Surrogate-model predictions

Crystal, Space group, System, Theory, Remark, Result
hexagonal La2O3, P-3m1, chlorine atom at an interstitial site beside antimony replacing a lanthanum atom, surrogate HSE06, shallow levels aren't counted, (-1/-3) level measured from the valence band maximum 4.31 eV
zinc-blende SiGe, -, "F at an interstitial site as a nearest neighbour of the Pd-on-Si substitution, an ordered alloy", ML-estimated HSE06, shallow levels aren't counted, transition level for +1/0 relative to the VBM 0.2 eV
rhombohedral LaAlO3, -, O vacancy beside Ta substituting for La, estimated HSE06, shallow levels aren't counted, E(+4/+3) − E_VBM 3.47 eV
polar orthorhombic HfO2, -, interstitial Fe atom next to the W-on-Hf substitution, ML-predicted HSE06, shallow levels aren't counted, energy of the -6/-8 transition above the valence band top 6.05 eV
HfZrO4, Pc, "vacant Hf site next to an extra, interstitial O atom, an ordered alloy", ML-estimated HSE06, shallow levels aren't counted, (+2/0) level measured from the valence band maximum 1.05 eV
wurtzite GaN, P63mc, nearest-neighbour configuration of Hf on the Ga sublattice and one Mn atom in place of a host Ga atom, ML-predicted HSE06, shallow levels aren't counted, "+2/+1 level, VBM-referenced 0.41 eV"
zinc-blende InP, F-43m, As_In substitutional defect directly beside the P-on-In substitution, ML-HSE06, shallow levels aren't counted, +3/+2 charge-state transition energy above the VBM 0.14 eV
monoclinic ZrO2, -, nearest-neighbor pair of Sn in place of one Zr atom and Sc substituting for Zr, surrogate HSE06, shallow levels aren't counted, ε(-1/-3) referenced to the valence band edge 4.33 eV
β-Si3N4, P63/m, N monovacancy and a single Na interstitial on neighbouring sites, ML-predicted HSE06, shallow levels aren't counted, transition level above valence band (+2/0) 1.87 eV
cubic BN, -, complex of one Ca atom in place of a host B atom and substitutional Sn on the B site at nearest-neighbour separation, surrogate HSE06, shallow levels aren't counted, position of the +2/+1 level above the VBM 0.19 eV
4H-SiC, -, extra Cr atom between lattice sites adjacent to the Mg_Si substitutional defect, ML-HSE06, shallow levels aren't counted, transition level above valence band (0/-1) 2.06 eV
zinc-blende GaAs, F-43m, F on As's site next to a vacancy of Ga, surrogate HSE06, shallow levels aren't counted, position of the +1/0 level above the VBM 0.11 eV
wurtzite ZnO, -, C at an O site beside Al substituting for Zn, ML-estimated HSE06, shallow levels aren't counted, ε(+3/+1) − E_V 0.25 eV
alpha-quartz silicon dioxide, -, defect pair of a germanium substitutional on silicon and vanadium in an interstitial position, ML-predicted HSE06, shallow levels aren't counted, (0/-1) level relative to the valence band maximum 6.22 eV
alpha-Al2O3, -, 1NN complex of substitutional Be on the Al site with one Cl atom in place of a host O atom, ML-predicted HSE06, shallow levels aren't counted, ε(+2/+1) referenced to the valence band edge 0.79 eV
wurtzite AlN, -, first-neighbour pair formed by Be substituting for Al and the P-on-N substitution, surrogate HSE06, shallow levels aren't counted, transition level above valence band (+2/+1) 0.78 eV